Surrogate-model predictions

ML-HSE06 gives Cu on Al's site next to Si on Al's site in θ-Al2O3 (C2/m) an E_bind (isolated defects minus complex) for (Cu_Al-Si_Al)• from Cu_Al× + Si_Al• of 0.19 eV.
estimated HSE06 predicts that the complex formed by In incorporated on the Ge sublattice and a vacancy on the O sublattice in alpha-quartz GeO₂ (No. 152) has an E_bind (isolated defects minus complex) for (In_Ge-V_O)′ from In_Ge′ + V_O× of 0.62 eV.
surrogate HSE06 gives the complex formed by W incorporated on the In sublattice and Zn incorporated on the In sublattice in zinc-blende InP an E_bind (isolated defects minus complex) for (W_In-Zn_In)• from W_In•• + Zn_In′ of 0.59 eV.
estimated HSE06 gives the complex formed by Sn incorporated on the Ge sublattice and a vacancy on the Ge sublattice in zinc-blende GeSi (chemically ordered alloy) an E_bind (isolated defects minus complex) for (Sn_Ge-V_Ge)× from Sn_Ge× + V_Ge× of 0.46 eV.